Estimates for ideal, clean interfaces

Formula	Method	Remark	Work of interfacial separation per unit area [J/m^2]
calcium(111)/hafnium monosilicide (111)	ML-estimated r2SCAN+rVV10	this method has passed no lab check, and failed one on pairs that react	1.92